crystal & symmetry & functional & remark & result \\
\hline
In$_3$NbRe$_3$Rh$_2$Ta$_3$ & P2$_1$/m, no. 11 & ML-r2SCAN+rVV10 & - & G 88 GPa \\
BaLa5Bi6 & C2/m & ML-r2SCAN+rVV10 & - & formation energy -1.24 eV per atom \\
1T-TaS$_2$/1L SnO contact & - & ML-r2SCAN+rVV10 & - & unrelaxed work of separation W$_{sep}$ 0.24 J/m^2 \\
amorphous As71Ga29 oxide & - & ML-r2SCAN+rVV10 & a learned potential made the glass & density 4.16 g/cc \\